Estimated by a model fitted to DFT

{"compound": "tetragonal Th2N2Te(103) grown on orthorhombic SnS(100)", "method": "surrogate r2SCAN+rVV10", "work of separation [J/m2]": 0.61}
{"compound": "cubic RbF(100) grown on orthorhombic BaZnF4(010)", "method": "surrogate r2SCAN+rVV10", "work of separation [J/m2]": 0.36}
{"compound": "cubic TaN(100) grown on monoclinic TaSe3(10-2)", "method": "surrogate r2SCAN+rVV10", "work of separation [J/m2]": 1.42}
{"compound": "Fm-3m K2S(110) on P-31m PbSb2O6(10-12)", "method": "surrogate r2SCAN+rVV10", "work of separation [J/m2]": 1.14}